Surrogate-model predictions

Within ML-DFT-HSE06, the carbon–vacancy pair moving on the oxygen sublattice in HfO2 [P2_1/c, no. 14] (monoclinic, q=-2) is found to have a migration barrier of 3.38 eV.